| crystal | space group | case | theory | close anti-site pair energy [eV] |
|---|---|---|---|---|
| TaSe2 | R3m | single Se ↔ Ta site swap, charge: 0 | ML-DFT (r2SCAN) | 5.5 |